Surrogate-model predictions for possibly hypothetical materials.

* Pt2AuGe4 (R-3m): ML-r2SCAN E_f -0.22 eV atom⁻¹
* Eu5 O12 Pb2 (C2/m): ML-r2SCAN (remark: without LO-TO splitting) highest Γ-point phonon frequency 592 cm⁻¹
* Si0.93Al0.07O1.79N0.11 glass: ML-r2SCAN (remark: a learned potential made the glass) formation energy E_f -2.78 eV atom⁻¹
* Cu1 Pt1 Sr2 (11-20) surface (R3m): ML-r2SCAN work function φ 2.68 eV
* zinc phosphorus triselenide (C2/m): ML-r2SCAN and r2SCAN+rVV10 static dielectric constant ε_0 14.6
* As1 Cs1 P2 Rb1 (1 1 0) surface (Fmmm): ML-r2SCAN+rVV10 valence band maximum below the vacuum level 2.75 eV
* Ag3 Cs1 Gd2 Se5 (Cmcm): ML-HSE06 estimated band-gap energy 2.10 eV
* Cs2 Te3 Zr1 (1 0 0) surface (P21/c): ML-r2SCAN+rVV10 valence band maximum below the vacuum level 2.45 eV
* interface of GaAs0.4375P0.0625Sb0.5 with In0.5625Al0.4375As0.25P0.75, strained to GaAs (110): ML-HSE06 with spin–orbit coupling (remark: this method failed a lab check) valence band step from In0.5625Al0.4375As0.25P0.75 to GaAs0.4375P0.0625Sb0.5 1.08 eV
* SrTb2TiGe2O10 (P-1), (100) surface, from the bulk band edges: ML-HSE06 (remark: 4f levels left out) valence band maximum below the vacuum level 7.81 eV
* CuZn2AlSe4 (I-42m), I on Se's site: ML-r2SCAN with HSE06 band edges (remark: further charges may be stable) acceptor level (0/1-) above E_v 2.31 eV
* Co1 Si1 Ta1 (Pnma): ML-r2SCAN estimated band-gap energy 0.00 eV